# Output of a DFT surrogate for known or invented materials

We ran ML-r2SCAN+rVV10 on CuCdAlS₃ (Cm) and found that its CBM effective mass is 0.23 mₑ.

We ran ML-r2SCAN+rVV10 on Rb2NpSnGeS6 (P-1) and found that its CBM effective mass is 14 mₑ.

When C₁₄H₁₁ClO₃S (P1̄) is calculated with ML-r2SCAN+rVV10, the CBM effective mass is 8 mₑ.

When Cs2La2HfS6 (C2/m) is calculated with ML-HSE06 with spin-orbit coupling where it matters, over all directions, the CBM effective mass is 0.7 mₑ.